Formula, Symmetry, Functional, Phonon contribution to the Helmholtz free energy (T = 50 K) [meV/atom]
PbScIO6, P312, ML-r²SCAN, 65
As2W5O17, Cmc2_1, ML-r2SCAN+U, 72
VH4TcO4, Pnnm, ML-r2SCAN+rVV10, 155
Mo3V3ScH6O21, R3c, ML-r²SCAN, 116
Ti8Na3B18, R-3m, ML-r²SCAN, 92
Zn2Y2O5, P-3m1, ML-r²SCAN, 56
Ag3Ba2I10, C2/m, ML-r2SCAN+U, 10
GdAlTiO5, Pbam, ML-r2SCAN+U, 75
FeCrSb2O4F4, Imm2, ML-r2SCAN+U, 56
Al2Ag2SeS3, C2, ML-r²SCAN, 39
GeAs3, R-3m, ML-r2SCAN+rVV10, 28
VNb3O10, P2, ML-r²SCAN, 72